Compound  Space group  Case  Theory  Remark  Result
Ge42As18Te40 glass (at.%)  -  -  ML-r2SCAN with HSE06's shift  a learned potential made the glass; this method failed a lab check  predicted Tauc gap 0.41 eV
Immm LiC(101) on R3m GeTe(11-20)  -  -  ML-r2SCAN+rVV10 with HSE06 band edges  -  ΔE_v (film relative to the substrate) -2.76 eV
KHo2CuO4  P-3m1  Ho_{i} migration, ion charge: 2, path: the easiest  ML-r2SCAN on a learned potential's paths  -  E_m 1.80 eV
amorphous Co40Y31Si29 oxide  -  -  ML-r2SCAN+rVV10  a learned potential made the glass  formation energy per atom -2.91 eV per atom